ML-DFT (r2SCAN) predicts that the (100) surface of ZnGa2O4 (Fd-3m) has an ionization potential of 6.4 eV.
ML-r2SCAN+rVV10 predicts that Al₆Mn₅WSi₆ (P4mm) has a bulk modulus of 191 GPa.
ML-DFT (r2SCAN) predicts that LuAgTeSe (I2₁2₁2₁) has an electronic permittivity by r2SCAN of 8.
ML-hybrid DFT (HSE06) predicts that ReY₂O₆ (P4₃32) has an electronic permittivity of 4.5.
ML-DFT-PBEsol gives Al₄Fe₅Ge (P4/mmm) a bulk modulus of 195 GPa.
ML-DFT (r2SCAN) gives an amorphous SiO₂–HfO₂ dielectric stack incorporating a layer of Ag–W–O with cation fractions of 50% Ag and 50% W (remark: a learned potential made the glass; this method failed a lab check; the HfO2 is largely crystalline) a threshold shift of -0.68 V.
ML-r2SCAN+rVV10 predicts that Ga₂IrY₂ (R-3m) has an estimated band gap of 0.0 eV.
ML-hybrid DFT (HSE06) gives SiScOx glass (Si:Sc = 88:12) (remark: a learned potential made the glass) an estimated gap with tail states of 6.0 eV.
ML-DFT (r2SCAN) gives Si-P-O-N glass (cation ratio Si:P = 64:36, N/(N+O) = 0.55) (remark: a learned potential made the glass) a static dielectric constant of 6.5.
ML-DFT (r2SCAN) gives AlGa₂Sc₂ (P4/mbm) a plasma frequency of 3.7 eV.
ML-DFT (r2SCAN) predicts that Zn₂AgKAs₂Se₆ (011) (I222) has an ionization potential of 5.1 eV.
ML-DFT (r2SCAN) gives Sc₄Pb₃O₁₂ (R3) an energy of formation of -2.4 eV per atom.
ML-r2SCAN+rVV10 predicts that PdBaSe₂ (Cmcm) (remark: without LO-TO splitting) has a top optical phonon of 243 cm⁻¹.
ML-r2SCAN with HSE06's shift gives K–As glass (38 at.% K and 62 at.% As) (remark: a learned potential made the glass; this method failed a lab check) an estimated Tauc gap of 1.7 eV.
ML-r2SCAN with HSE06 band edges gives a vacant O site in Zn₂YSrP₃O₁₂ (P-6m2) (at the defect's most favorable μ limit) (remark: further charges may be stable) a formation energy with Fermi level in mid gap of 1.5 eV.
ML-DFT (r2SCAN) predicts that GdTa8Ga7Sn8O48 (P21/c) has an electronic permittivity of 4.5.